Properties predicted by machine learning (not simulated directly)

Within ML-r2SCAN+U, BaBi$_{2}$NiO$_{5}$ in Immm, no. 71 is found to have a density-of-states mass m$_{d}$* for holes of 3.1 m_e. CaTaScO5 in C2/c was studied in ML-r2SCAN, where its density-of-states mass m$_{d}$* for holes equals 4 m_e. CdZrF$_{6}$ (cadmium hexafluorozirconate) in R$\bar{3}$, no. 148 was studied in ML-r2SCAN, where its density-of-states mass m$_{d}$* for holes equals 14 m_e. Within ML-r2SCAN, CaCeSc$_{3}$B$_{2}$S$_{10}$ in P$\bar{1}$, no. 2 is found to have a density-of-states mass m$_{d}$* for holes of 18 m_e. Cs$_{2}$TiO$_{3}$ (cesium metatitanate) in Cmcm, no. 63 was studied in ML-r2SCAN, where its density-of-states mass m$_{d}$* for holes equals 8 m_e. Cs2MgSiO4 in Cmc21 was studied in ML-r2SCAN, where its density-of-states mass m$_{d}$* for holes equals 10 m_e. Within ML-r2SCAN+U, Sc$_{12}$Zn$_{3}$InNiO$_{24}$ in P$\bar{1}$, no. 2 is found to have a density-of-states mass m$_{d}$* for holes of 5 m_e. Ag7Cd3Br13 in I4/mcm was studied in ML-r2SCAN+rVV10, where its density-of-states mass m$_{d}$* for holes equals 4 m_e. Within ML-r2SCAN+rVV10, Ca$_{12}$Tl$_{3}$GaP$_{12}$ in R3c, no. 161 is found to have a density-of-states mass m$_{d}$* for holes of 1.2 m_e. Within ML-r2SCAN+rVV10, In4GaBAs6 in P1 is found to have a density-of-states mass m$_{d}$* for holes of 0.9 m_e. Within ML-r2SCAN+U, Mg3Ta4(PO4)6 in P-1 is found to have a density-of-states mass m$_{d}$* for holes of 9 m_e. KNaF$_{3}$ in C2/m, no. 12 was studied in ML-r2SCAN, where its density-of-states mass m$_{d}$* for holes equals 15 m_e.